Machine-learning estimates for known or invented materials (not first-principles results).

## Au3Rh2IrIn3 (P-62m)
ML-r²SCAN results
ρ_0λ product: 14.7 ×10⁻¹⁶ Ω m²

## CsReH2I8 (C2/m, no. 12)
ML-r²SCAN+rVV10 results
ρ_0λ product: 112 ×10⁻¹⁶ Ω m²

## Tb2MgNi2 (P4/mbm, no. 127)
ML-r²SCAN results
ρ_0λ product: 15.9 ×10⁻¹⁶ Ω m²

## ThMn2Si2 (I4/mmm, no. 139)
ML-r²SCAN results
ρ_0λ product: 29.9 ×10⁻¹⁶ Ω m²